Estimates, from a fitted model

Each compound, then its ML-estimated ion-clamped dielectric constant
Na2TlCl3 3.01
tellurium hexafluoride 1.90
Zn0.98Fe0.02Te 7.5
CdSc2Te4 8.8
Ag4Cu9Cl2O18 5.7
potassium germanium chloride 3.06
Sm2ZnO4 3.99
KFe(WO4)2 3.57
Li7Sn3BiS11 5.4
Fe0.14Co0.86Sb2O4 4.51
CdAg2As2S7 6.6
La4Cu2Bi2Se11 11.4
NaGaS2 4.25
Na3ZnAgPbS5 5.5
Tb3AlCoS7 6.0
potassium thiogallate 4.07
K8SnO6 2.74
AsNbO4 4.98
CaAl2B2O7 2.33
RbFe(MoS4)2 6.3
KFe(MoO4)2 3.72
CuMo3O10 4.51
tin tetrachloride 2.90
Al0.608B0.032In0.13Ga0.23N 4.58